* BaAl₂S₄ (space group Fddd, No. 70): ML-r2SCANh static dielectric constant 7.8